formula  space group  theory  T_D [K]
Y3Pt2P2 (yttrium platinum phosphide)  #71  ML-r²SCAN  312
Li3Rh2Bi2 intermetallic  #160  ML-r²SCAN  237